* Ba2CaCuGa2F14 in C2/c: ML-HSE06 normal-incidence reflectivity from ε∞ 0.0399
* Sb(MnO3)Cl in Pnma: ML-HSE06 normal-incidence reflectivity from ε∞ 0.091
* Sr3ZnTiO6 in R-3c: ML-HSE06 normal-incidence reflectivity from ε∞ 0.109
* Tl2Te2Se in I41md: ML-r²SCAN and r²SCAN+rVV10 normal-incidence reflectivity from ε∞ 0.293
* CsY(SeO3)F2 in P-1: ML-HSE06 normal-incidence reflectivity from ε∞ 0.0503
* Na4MgF6 in R-3c: ML-r²SCAN normal-incidence reflectivity from ε∞ 0.0259
* Mg2Nb5CuSn6O20 in R3m: ML-HSE06 normal-incidence reflectivity from ε∞ 0.158
* La4AgBiTe8 in R3m: ML-r²SCAN and r²SCAN+rVV10 normal-incidence reflectivity from ε∞ 0.248
* Sc2Sn8O19 in P-4m2: ML-HSE06 normal-incidence reflectivity from ε∞ 0.107
* PdNbO4 in I41md: ML-HSE06 normal-incidence reflectivity from ε∞ 0.240
* Fe3Ru4O6F6 in R3: ML-r²SCAN+U and HSE06 normal-incidence reflectivity from ε∞ 0.173
* RbLi7La8Si8O32 in Pm: ML-HSE06 normal-incidence reflectivity from ε∞ 0.077
* Mn2FeRuO6 in R3: ML-r²SCAN+U and HSE06 normal-incidence reflectivity from ε∞ 0.227
* LaVO3 in P21/c: ML-HSE06 normal-incidence reflectivity from ε∞ 0.149
* Si7Bi4Pb5O26 in P2/c: ML-HSE06 normal-incidence reflectivity from ε∞ 0.104
* Cs2K3PuO6 in C2/m: ML-r²SCAN normal-incidence reflectivity from ε∞ 0.088
* Ba3LiFeB36H39 in P31c: ML-r²SCAN normal-incidence reflectivity from ε∞ 0.075
* Ag(BF4)2 in C2/m: ML-r²SCAN+rVV10 and HSE06 normal-incidence reflectivity from ε∞ 0.0418
* YLa(GaO3)2 in R-3: ML-HSE06 normal-incidence reflectivity from ε∞ 0.111
* Cs4Co2TeP3S12 in Pnma: ML-r²SCAN+rVV10 and HSE06 normal-incidence reflectivity from ε∞ 0.116
* NaY(BBr4)4 in C2/c: ML-HSE06 normal-incidence reflectivity from ε∞ 0.074
* Ba2ZrSe4 in I4/mmm: ML-HSE06 normal-incidence reflectivity from ε∞ 0.209
* Cu2MgSiTe3S in Cm: ML-r²SCAN and r²SCAN+rVV10 normal-incidence reflectivity from ε∞ 0.236
* YBiAs2O8 in I-4m2: ML-r²SCAN normal-incidence reflectivity from ε∞ 0.107
* SrGe(AlO3)2 in R-3: ML-HSE06 normal-incidence reflectivity from ε∞ 0.0677
* Al2Te2Se in I41md: ML-r²SCAN and r²SCAN+rVV10 normal-incidence reflectivity from ε∞ 0.162
* NaTeI2 in P-1: ML-r²SCAN and r²SCAN+rVV10 normal-incidence reflectivity from ε∞ 0.179
* CdFe2O(BO3)2 in R32: ML-HSE06 normal-incidence reflectivity from ε∞ 0.075
* Li3H12C15S3N11 in P21/c: ML-r²SCAN normal-incidence reflectivity from ε∞ 0.0668
* RbTlGe2Te3 in P213: ML-r²SCAN and r²SCAN+rVV10 normal-incidence reflectivity from ε∞ 0.274
* In2Cu2O5 in C2/m: ML-r²SCAN and HSE06 normal-incidence reflectivity from ε∞ 0.128
* La7BiO12 in R-3: ML-HSE06 normal-incidence reflectivity from ε∞ 0.113